ML estimates for real and hypothetical materials (not calculations):

Calculations on MgSr4O5 [C2/m, No. 12] with ML-r2SCAN meta-GGA (remark: without LO-TO splitting) yield a highest phonon wavenumber at q = 0 (without LO–TO splitting) of 493 1/cm. Calculations on C12H25NO5 [P1, No. 1] with ML-PBEsol+U (remark: without LO-TO splitting) yield a highest phonon wavenumber at q = 0 (without LO–TO splitting) of 3013 1/cm. With ML-r²SCAN+U, we obtain for Sr8HfZr3Mn4O24 [P1] (remark: without LO-TO splitting) a highest phonon wavenumber at q = 0 (without LO–TO splitting) of 839 1/cm. Calculations on BaAu2GeSe2S2 [C2] with ML-r²SCAN+rVV10 (remark: without LO-TO splitting) yield a highest phonon wavenumber at q = 0 (without LO–TO splitting) of 358 1/cm. Calculations on ScGaAs2 [Pmc21, No. 26] with ML-r2SCAN meta-GGA (remark: without LO-TO splitting) yield a highest phonon wavenumber at q = 0 (without LO–TO splitting) of 289 1/cm. With ML-r2SCAN meta-GGA, we obtain for Li2B3O2N2F [Cmc21, No. 36] (remark: without LO-TO splitting) a highest phonon wavenumber at q = 0 (without LO–TO splitting) of 1312 1/cm. With ML-r2SCAN meta-GGA, we obtain for Al2AsPO8 [P21, No. 4] (remark: without LO-TO splitting) a highest phonon wavenumber at q = 0 (without LO–TO splitting) of 1195 1/cm. With ML-HSE06 hybrid DFT, we obtain for LaTi3O6 [P63/mcm, No. 193] (remark: without LO-TO splitting) a highest phonon wavenumber at q = 0 (without LO–TO splitting) of 682 1/cm. With ML-r2SCAN meta-GGA, we obtain for Eu2H2BrCl [P4mm] (remark: without LO-TO splitting) a highest phonon wavenumber at q = 0 (without LO–TO splitting) of 871 1/cm. With ML-r2SCAN meta-GGA, we obtain for MoC [P-6m2] (remark: without LO-TO splitting) a highest phonon wavenumber at q = 0 (without LO–TO splitting) of 601 1/cm. With ML-r2SCAN meta-GGA, we obtain for Ag2BiSbSe4 [Cm, No. 8] (remark: without LO-TO splitting) a highest phonon wavenumber at q = 0 (without LO–TO splitting) of 187 1/cm. Calculations on BiOF [P21] with ML-r²SCAN+rVV10 (remark: without LO-TO splitting) yield a highest phonon wavenumber at q = 0 (without LO–TO splitting) of 573 1/cm.